In place of calculations or measurements, all entries below give a machine-learned model's estimate of what the named method would yield. Some random noise has been added.

In ML-predicted HSE06, the defect-pair binding energy (all species neutral, positive for attraction) associated with one Pd atom in place of a host Ga atom immediately neighbouring interstitial Ta in Ga2O3 is 3.59 eV.
The ML-predicted HSE06 prediction for the binding energy (cost of moving the two defects far apart, all species neutral) of the nearest-neighbour configuration of the Zn-on-W substitution and Ga occupying one W site in bulk 2H-WSe2 is 0.80 eV.
For a system consisting of monolayer MoTe2 with Sc occupying one Te site sitting right next to the Ba-on-Te substitution, the ML-predicted HSE06 complex binding energy (sum of the two neutral formation energies minus that of the neutral pair) is 0.4 eV.
This section concerns the nearest-neighbour configuration of Si at a site normally held by O and an extra Ag atom between lattice sites in La2O3, whose binding energy (drop in energy from two distant neutral defects to one neutral pair) in ML-predicted HSE06 is 2.47 eV.
Next is an empty Al lattice site and Mg at a site normally held by La in adjacent positions in the rhombohedral LaAlO3 lattice (remark: all defects neutral), where ML-predicted HSE06 puts the defect-pair binding energy at -0.4 eV.
Density functional theory with ML-predicted HSE06 puts the binding energy (neutral pair relative to its separate neutral parts, positive if bound) for bixbyite Sc2O3 containing substitutional Hf on the Sc site and Nb at a site normally held by Sc as nearest neighbours at -0.1 eV.
For the nearest-neighbour configuration of one O atom in an interstitial position and a single N atom replacing O in rutile GeO2, the pair binding energy (neutral charge states, negative if unbound) expected from ML-predicted HSE06 is 1.71 eV.
The ML-predicted HSE06 functional places the defect-defect binding energy for the Au_i defect and interstitial Ta in adjacent positions in the AlN (P63mc) lattice (remark: all defects neutral) at 2.30 eV.
The ML-predicted HSE06 value of the neutral-pair binding energy (positive when the pair is more stable than its separate neutral parts) for bixbyite Sc2O3 containing N at an interstitial site and a single Ru interstitial as nearest neighbours is 4.4 eV.
Note that the ML-predicted HSE06 defect-pair binding energy for the first-neighbour pair formed by Si on the O sublattice and Te on the O sublattice in rutile GeO2 (remark: all defects neutral) is -1.1 eV.
With exchange and correlation described by ML-predicted HSE06, the association energy (energy released on pairing, with all species neutral) for a single Mo interstitial paired with a single La atom replacing In at nearest-neighbour distance in In2O3 is about 0.7 eV.
For tetragonal SrTiO3 with the V_Ti defect sitting right next to Ca at a site normally held by Sr, ML-predicted HSE06 gives the pairing energy (isolated neutral defects minus neutral pair, positive if bound) as about 0.2 eV.
If ML-predicted HSE06 is used for vanadium on the Be sublattice and Ge occupying one Be site side by side in wurtzite BeO, the resulting neutral binding energy (referenced to the two isolated neutral defects, positive if pairing is favoured) is 0.1 eV.
